Estimated by a model fitted to DFT

Crystal & Functional & Remark & Result \\
\hline
orthorhombic Mo₂C(010) on top of orthorhombic NdBO₃(101) & ML-predicted r2SCAN+rVV10 & this method failed a lab check: work of separation & ideal work of separation (W_sep) 1.68 J/m^2 \\
cubic LiBr(100) on top of zircon-type TaBO₄(110) & ML-predicted r2SCAN+rVV10 & - & ideal work of separation (W_sep) 0.51 J/m^2 \\
P-3m1 SrZn2As2(10-11) on P4/nmm NdOCl(001) & ML-predicted r2SCAN+rVV10 & - & ideal work of separation (W_sep) 0.36 J/m^2 \\
I4/mmm In(001) on F-43m InP(110) & ML-predicted r2SCAN+rVV10 & this method failed a lab check: work of separation & ideal work of separation (W_sep) 0.92 J/m^2 \\
Fm-3m LiI(100) on Fm-3m CsH(100) & ML-predicted r2SCAN+rVV10 & - & ideal work of separation (W_sep) 0.33 J/m^2 \\
bct In(101) on top of cubic LaMg₂(111) & ML-predicted r2SCAN+rVV10 & - & ideal work of separation (W_sep) 2.27 J/m^2 \\
orthorhombic Zr₃AlN(001) on top of cubic KCl(100) & ML-predicted r2SCAN+rVV10 & this method failed a lab check: work of separation & ideal work of separation (W_sep) 0.46 J/m^2 \\
hexagonal Pt₂Si₃(101̄0) on top of cubic TiIr₃(100) & ML-predicted r2SCAN+rVV10 & - & ideal work of separation (W_sep) 4.32 J/m^2 \\
Pm-3m SrZrO3(110) on P63mc ZnO(11-20) & ML-predicted r2SCAN+rVV10 & - & ideal work of separation (W_sep) 1.65 J/m^2 \\
hexagonal CrSb(101̄0) on top of hexagonal TaSi₂(0001) & ML-predicted r2SCAN+rVV10 & - & ideal work of separation (W_sep) 2.51 J/m^2 \\
rhombohedral PdCoO₂(011̄2) on top of tetragonal ZnGeP₂(101) & ML-predicted r2SCAN+rVV10 & this method failed a lab check: work of separation & ideal work of separation (W_sep) 1.32 J/m^2 \\
orthorhombic PdF₄(110) on top of cubic SrCl₂(111) & ML-predicted r2SCAN+rVV10 & - & ideal work of separation (W_sep) 0.71 J/m^2 \\
hexagonal PbI₂(0001) on top of orthorhombic La₂TiO₅(100) & ML-predicted r2SCAN+rVV10 & - & ideal work of separation (W_sep) 0.35 J/m^2 \\
F-43m ZnSe(111)B on R-3m KErTe2(0001) & ML-predicted r2SCAN+rVV10 & - & ideal work of separation (W_sep) 0.61 J/m^2 \\
P4/nmm SnO(001) on Fm-3m K2S(111) & ML-predicted r2SCAN+rVV10 & - & ideal work of separation (W_sep) 0.19 J/m^2 \\
tetragonal CdGeAs₂(100) on top of tetragonal AgAlS₂(101) & ML-predicted r2SCAN+rVV10 & - & ideal work of separation (W_sep) 0.71 J/m^2 \\
hexagonal ScTe(101̄3) on top of cubic CoAl(111) & ML-predicted r2SCAN+rVV10 & - & ideal work of separation (W_sep) 3.47 J/m^2 \\
tetragonal Nb₃B₂(100) on top of orthorhombic Li₂PdO₂(011) & ML-predicted r2SCAN+rVV10 & this method failed a lab check: work of separation & ideal work of separation (W_sep) 2.2 J/m^2 \\
cubic LuPd(110) on top of ζ-Fe2N-type W₂C(010) & ML-predicted r2SCAN+rVV10 & - & ideal work of separation (W_sep) 3.62 J/m^2 \\
P4/nmm HfSiS(001) on P4/nmm CaHBr(001) & ML-predicted r2SCAN+rVV10 & this method failed a lab check: work of separation & ideal work of separation (W_sep) 0.24 J/m^2 \\
C2/m Pt3Si(11-1) on Fm-3m Ba2MgWO6(111) & ML-predicted r2SCAN+rVV10 & this method failed a lab check: work of separation & ideal work of separation (W_sep) 1.42 J/m^2 \\
CrB-type NiB(110) on top of pyrite-type PdAs₂(110) & ML-predicted r2SCAN+rVV10 & - & ideal work of separation (W_sep) 2.15 J/m^2 \\
tetragonal SnO(001) on top of orthorhombic CoAsS(010) & ML-predicted r2SCAN+rVV10 & - & ideal work of separation (W_sep) 1.2 J/m^2 \\
rhombohedral Pd₂₀Te₇(011̄2) on top of rhombohedral NaYS₂(101̄4) & ML-predicted r2SCAN+rVV10 & this method failed a lab check: work of separation & ideal work of separation (W_sep) 1.04 J/m^2 \\
FeB-type ZrGe(001) on top of tetragonal Dy₂O₂Te(102) & ML-predicted r2SCAN+rVV10 & this method failed a lab check: work of separation & ideal work of separation (W_sep) 1.44 J/m^2 \\
P4/nmm HfSiS(001) on Fm-3m Au(111) & ML-predicted r2SCAN+rVV10 & - & ideal work of separation (W_sep) 0.76 J/m^2 \\
orthorhombic Cs₂P₃(111) on top of cubic Mg₂Ge(110) & ML-predicted r2SCAN+rVV10 & - & ideal work of separation (W_sep) 0.47 J/m^2 \\
Pm-3m CoGa(110) on I-42d CuInSe2(110) & ML-predicted r2SCAN+rVV10 & this method failed a lab check: work of separation & ideal work of separation (W_sep) 1.28 J/m^2 \\
Cd(0001) on SrMoO4(001) (scheelite structure) & ML-predicted r2SCAN+rVV10 & this method failed a lab check: a work of adhesion's change between two substrates & separation work 0.38 J/m^2 \\
hexagonal close-packed Os(101̄1) on top of monoclinic LuNbO₄(221̄) & ML-predicted r2SCAN+rVV10 & this method failed a lab check: work of separation & ideal work of separation (W_sep) 1.81 J/m^2 \\
tetragonal PdHg(111) on top of Mn5Si3-type Y₅Si₃(101̄0) & ML-predicted r2SCAN+rVV10 & - & ideal work of separation (W_sep) 3.32 J/m^2 \\
CsCl-type HoMg(100) on top of cubic CaS(100) & ML-predicted r2SCAN+rVV10 & this method failed a lab check: work of separation & ideal work of separation (W_sep) 0.84 J/m^2 \\